Properties predicted by machine learning for materials that may not exist

According to ML-r2SCAN, LaAg2In in Pmma has a predicted bandgap of 0.00 eV.